Rough figures, taken from calculations and perturbed at random

At the approximate HSE06 level, Ge on C's site next to Sn on C's site in C [Fd-3m] (remark: Ge_C–Sn_C(0) may not be converged) shows a binding energy (positive if they attract) (between neutral defects) of -3.88 eV.

According to approximate HSE06, the complex formed by Mg substituting for Ga and H at an interstitial site in GaN (gallium(III) nitride) has a binding energy (positive if they attract) (between neutral defects) of 4.52 eV.

According to approximate HSE06, the complex formed by F substituting for O and a vacancy on the O sublattice in m-zirconium dioxide has a binding energy (positive if they attract) (F_O(+1) + v_O(+1) → F_O–v_O(+2)) of -0.51 eV.

According to approximate HSE06, B on Ge's site next to N on Ge's site in diamond-cubic Ge [Fd-3m] has a binding energy (positive if they attract) (between neutral defects) of 0.09 eV.

At the approximate HSE06 level, the complex formed by a Ga-on-As antisite and In substituting for Ga in GaAs (gallium(III) arsenide) shows a binding energy (positive if they attract) (Ga_As(0) + In_Ga(0) → Ga_As–In_Ga(0)) of 0.33 eV.

According to approximate HSE06, Mg on In's site next to Si on In's site in zinc-blende InP [F-43m] has a binding energy (positive if they attract) (Fermi level at the valence band's top) of 0.41 eV.

According to approximate HSE06, the complex formed by C substituting for O and Y substituting for Al in alpha-aluminum oxide [#167] (remark: the host may rearrange around C_O–Y_Al(+2)) has a binding energy (positive if they attract) (C_O(+2) + Y_Al(0) → C_O–Y_Al(+2)) of 0.89 eV.

According to approximate HSE06, the complex formed by Al substituting for Zr and Mg substituting for Hf in HfZrO4 (HZO) [#7] (an ordered alloy) (remark: Al_Zr–Mg_Hf can rearrange into a lower defect) has a binding energy (positive if they attract) (Fermi level at mid-gap) of 0 eV.

At the approximate HSE06 level, the complex formed by Cl substituting for Te and Ga substituting for Cd in CdTe (cadmium telluride) shows a binding energy (positive if they attract) (Fermi level at mid-gap) of -0.92 eV.

According to approximate HSE06, F on O's site next to Si on Sc's site in cubic Sc2O3 [Ia-3] has a binding energy (positive if they attract) (between neutral defects) of 2.29 eV.

At the approximate HSE06 level, the complex formed by F substituting for S and H at an interstitial site in molybdenite (molybdenum disulphide) [#194] shows a binding energy (positive if they attract) (between neutral defects) of 1.43 eV.

According to approximate HSE06, the complex formed by C substituting for O and Nb substituting for Hf in monoclinic hafnia [#14] has a binding energy (positive if they attract) (C_O(+3) + Nb_Hf(+1) → C_O–Nb_Hf(+4)) of 0.2 eV.

According to approximate HSE06, the complex formed by Cl substituting for Se and Cl substituting for Se in ZnSe (zinc(II) selenide) (remark: the host may rearrange around Cl_Se–Cl_Se(0)) has a binding energy (positive if they attract) (between neutral defects) of 0.69 eV.

At the approximate HSE06 level, the complex formed by Be substituting for B and Si substituting for B in cubic boron arsenide [#216] shows a binding energy (positive if they attract) (Fermi level at mid-gap) of 0.3 eV.

At the approximate HSE06 level, Te on As's site next to a vacancy of In in CuAu-I ordered InGaAs2 [P-4m2] (an ordered alloy) (remark: v_In can rearrange into a lower defect) shows a binding energy (positive if they attract) (Te_As(+1) + v_In(-1) → Te_As–v_In(0)) of 0.62 eV.

According to approximate HSE06, the complex formed by As substituting for Si and As substituting for Si in quartz (silicon dioxide) [#154] (remark: the host may rearrange around As_Si–As_Si(-2)) has a binding energy (positive if they attract) (Fermi level at the conduction band's bottom) of 0.64 eV.

According to approximate HSE06, the complex formed by Ca substituting for Al and H at an interstitial site in AlN (aluminum nitride) has a binding energy (positive if they attract) (Fermi level at mid-gap) of 1.39 eV.

According to approximate HSE06, As on Si's site next to interstitial F in 4H-SiC [P63mc] has a binding energy (positive if they attract) (between neutral defects) of 3.68 eV.

According to approximate HSE06, Ga on Ti's site next to Nb on Ti's site in rutile TiO2 [P42/mnm] (remark: sensitive to the host's soft mode) has a binding energy (positive if they attract) (between neutral defects) of 2.81 eV.

At the approximate HSE06 level, the complex formed by C substituting for B and H at an interstitial site in h-boron nitride [#194] shows a binding energy (positive if they attract) (C_B(+1) + H_i(-1) → C_B–H_i(0)) of 2.69 eV.

At the approximate HSE06 level, the complex formed by N substituting for O and Si substituting for Ga in InGaZnO4 (IGZO) [#10] (an ordered alloy) shows a binding energy (positive if they attract) (N_O(-1) + Si_Ga(+1) → N_O–Si_Ga(0)) of 0.42 eV.

According to approximate HSE06, Mg on In's site next to a vacancy of In in bixbyite In2O3 [Ia-3] (remark: Mg_In–v_In(-4) may not be converged) has a binding energy (positive if they attract) (Mg_In(-1) + v_In(-3) → Mg_In–v_In(-4)) of -0.46 eV.

According to approximate HSE06, As on Si's site next to interstitial F in diamond cubic Si [Fd-3m] has a binding energy (positive if they attract) (between neutral defects) of 2.37 eV.

According to approximate HSE06, the complex formed by Al substituting for Ga and Ge substituting for Ga in β-gallium(III) oxide [#12] has a binding energy (positive if they attract) (between neutral defects) of -0.06 eV.

At the approximate HSE06 level, P on Si's site next to a vacancy of Si in β-Si3N4 [P63/m] (remark: the host may rearrange around P_Si–v_Si(+1); P_Si–v_Si can rearrange into a lower defect; v_Si can rearrange into a lower defect) shows a binding energy (positive if they attract) (P_Si(+1) + v_Si(0) → P_Si–v_Si(+1)) of 0.41 eV.

At the approximate HSE06 level, the complex formed by F substituting for O and N substituting for O in MgO (magnesia) shows a binding energy (positive if they attract) (F_O(+1) + N_O(+1) → F_O–N_O(+2)) of -0.17 eV.

At the approximate HSE06 level, the complex formed by Ca substituting for La and Sr substituting for La in rhombohedral LAO shows a binding energy (positive if they attract) (between neutral defects) of -0.16 eV.